Surrogate-model predictions

| crystal | space group | system | method | remark | result |
|---|---|---|---|---|---|
| HfZrO4 | Pc | Mg on the Hf site beside Fe on the Hf site, an ordered alloy | ML-HSE06 | - | binding energy (Fermi level at the host's own trapped hole's level) 0.37 eV |
| β-Ga2O3 | - | N on O's site next to interstitial Fe | ML-HSE06 | - | fixed-charge binding energy for N_O(+1) + Fe_i(+2) → N_O–Fe_i(+3) -0.24 eV |
| m-HfO2 | - | Li_i interstitial beside a P_O substitution | surrogate HSE06 | - | fixed-charge binding energy (q = -2) 0.27 eV |
| GaAs | - | Zr interstitial carrying total charge 0, zinc-blende | ML-estimated r2SCAN | - | activation energy for migration 1.62 eV |
| silicon | - | complex of a single Cu interstitial and an interstitial Mn atom at nearest-neighbour separation | ML-predicted HSE06 | - | complex binding energy for total charge +1 0.54 eV |
| tetragonal SrTiO3 | I4/mcm | Re in place of one Sr atom paired with substitutional Se on the O sublattice | ML-estimated HSE06 | - | E_B (neutral) 0.55 eV |
| germanium | - | Sb in place of one Ge atom next to a Ge_i interstitial | ML-predicted HSE06 | shallow levels aren't counted | transition level for +1/0 relative to the VBM 0.69 eV |
| θ-Al2O3 | - | P_Al–V_Al pair [-1] | ML-estimated HSE06 | - | long-range migration barrier 3.74 eV |